Rough figures, taken from calculations and perturbed at random

{"compound": "monoclinic hafnium oxide", "space_group": "P21/c, #14", "system": "indium substitutional on hafnium complexed with a fluorine substitutional on oxygen", "method": "approximate hybrid DFT (HSE06)", "binding energy (positive if they attract) (F_O(+1) + In_Hf(0) → F_O–In_Hf(+1)) [eV]": 0.11}
{"compound": "baddeleyite (zirconia)", "system": "magnesium substitutional on zirconium complexed with a carbon substitutional on oxygen", "method": "approximate hybrid DFT (HSE06)", "remark": "the host may rearrange around C_O–Mg_Zr(+6); C_O–Mg_Zr(+6) may not be converged; C_O(+6) may not be converged", "binding energy (positive if they attract) (C_O(+6) + Mg_Zr(0) → C_O–Mg_Zr(+6)) [eV]": 1.94}
{"compound": "zinc-blende ZnSe", "system": "iron diffusing interstitially, q = +2, unpaired electrons: 4", "method": "approximate DFT (r2SCAN)", "migration barrier (in all three dimensions) [eV]": 0.31}
{"compound": "SrTiO3", "space_group": "I4/mcm", "system": "Li migration by the interstitial mechanism, tetragonal, charge +1", "method": "approximate DFT (r2SCAN)", "migration barrier (in all three dimensions) [eV]": 0.24}